Machine-learning estimates, not calculations

| crystal | theory | remark | ideal work of separation [J/m^2] |
|---|---|---|---|
| NbC (100) on a Bi4Se3 (0001) substrate | ML-r²SCAN+rVV10 | - | 0.71 |
| WP2 (021) on a GaS (0001) substrate | ML-r²SCAN+rVV10 | this method failed a lab check: work of separation | 0.22 |
| AgGaS2 (101) on an AgBr (100) substrate | ML-r²SCAN+rVV10 | - | 0.59 |
| Ir4Si5 (10-1) on a ZrN (100) substrate | ML-r²SCAN+rVV10 | - | 2.29 |
| NiMnSb (100) on a NbSb2 (20-1) substrate | ML-r²SCAN+rVV10 | - | 2.19 |
| CdSiAs2 (101) on a LiI (110) substrate | ML-r²SCAN+rVV10 | - | 0.37 |
| ThRh3 (100) on a TiCoSb (110) substrate | ML-r²SCAN+rVV10 | this method failed a lab check: work of separation | 4.1 |
| InBi (001) on a Ti3Se4 (10-10) substrate | ML-r²SCAN+rVV10 | - | 0.82 |
| zircon-structured ScPO4 (100)–Sc (0001) interface | ML-r²SCAN+rVV10 | this method failed a lab check: a work of adhesion's change between two substrates | 1.52 |
| bcc W (100) on a NdCd (111) substrate | ML-r²SCAN+rVV10 | - | 3.41 |
| LaMg (100) on a SiO2 (001) (P4_12_12) substrate | ML-r²SCAN+rVV10 | this method failed a lab check: work of separation | 2.91 |
| P4/nmm HfSiS(001) on F-43m ZnSe(100) | ML-r²SCAN+rVV10 | this method failed a lab check: work of separation | 0.31 |
| orthorhombic BaTiO3 (100) on a Sb2Se3 (100) substrate | ML-r²SCAN+rVV10 | - | 0.51 |
| Ni (111) on a ZrSi2 (010) substrate | ML-r²SCAN+rVV10 | - | 4.75 |
| Os (10-10) on a Hf5Ge3 (0001) substrate | ML-r²SCAN+rVV10 | - | 4.44 |
| ZrSi2 (001) on a Xe (110) substrate | ML-r²SCAN+rVV10 | this method failed a lab check: work of separation | 0.19 |
| ZrSi (001) on an InNbO4 (010) substrate | ML-r²SCAN+rVV10 | this method failed a lab check: work of separation | 1.82 |
| Ar (110) on a rhombohedral LaAlO3 (0001) substrate | ML-r²SCAN+rVV10 | - | 0.16 |
| rock salt-structured BaO (110)–Al3Sc (111) interface | ML-r²SCAN+rVV10 | this method failed a lab check: a work of adhesion's change between two substrates | 1.32 |
| PdCoO2 (0001) on a CaZn2P2 (10-11) substrate | ML-r²SCAN+rVV10 | this method failed a lab check: work of separation | 2.82 |
| FeB-structured TiB (210)–Os (0001) interface | ML-r²SCAN+rVV10 | this method has passed no lab check, and failed one on pairs that react | 5.82 |
| Ca2Ta2O7 (100) on a CaO (100) substrate | ML-r²SCAN+rVV10 | - | 0.7 |
| Rh(111) on CoSi2(111) (fluorite structure) | ML-r²SCAN+rVV10 | this method has passed no lab check, and failed one on pairs that react | 4.66 |
| TaB2 (0001) on a ScGe (111) substrate | ML-r²SCAN+rVV10 | - | 3.71 |
| Pt(001) on ReB2(10−10) (rhenium diboride structure) | ML-r²SCAN+rVV10 | this method has passed no lab check, and failed one on pairs that react | 5.26 |
| V2AlC (0001) on a TbN (100) substrate | ML-r²SCAN+rVV10 | this method failed a lab check: work of separation | 3.22 |
| Co2Si (101) on a ZrGe2 (021) substrate | ML-r²SCAN+rVV10 | - | 3.58 |
| Nb5Ge3 (110) on a Cr2AlC (0001) substrate | ML-r²SCAN+rVV10 | - | 4.95 |
| ScS (100) on a hexagonal NbN (10-11) substrate | ML-r²SCAN+rVV10 | - | 2.69 |
| Mg (10-11) on a WC (10-11) substrate | ML-r²SCAN+rVV10 | - | 2.52 |
| Bi2O2Te (101) on an YOF (01-12) substrate | ML-r²SCAN+rVV10 | - | 0.5 |
| R-3c LaCuO3(11-20) on P21/c LaTaO4(100) | ML-r²SCAN+rVV10 | this method failed a lab check: work of separation | 1.47 |